Machine-learning estimates, not calculations

Mo2B(101)/ZnSnF6(01-12) stack; ML-estimated r²SCAN+rVV10 (remark: this method failed a lab check: work of separation); W_sep: 1.7 J/m²